# Approximate values from a learned model for possibly hypothetical materials (not simulated directly)

Formula & Symmetry & System & Method & Remark & ΔH$_{f}$ of the defect at E$_{F}$ = E$_{VBM}$ + E$_{g}$/2 in its most favorable growth limit [eV] \\
\hline
InS & Pnnm & Er on In's site & an ML model of the study of a defect (r2SCAN, against HSE06's band edges) & further charges may be stable & 1.53 \\